Surrogate-model predictions

Calculations on a film of CrB(021) (Cmcm) on TiSb2(112) (I4/mcm) with surrogate r²SCAN+rVV10 yield a W_sep of 3.76 J/m^2.